Task: estimate the ML-r²SCAN result for amorphous Si74Mg13Sc13 oxide (remark: a learned potential made the glass).
Answer: formation energy -3.0 eV/atom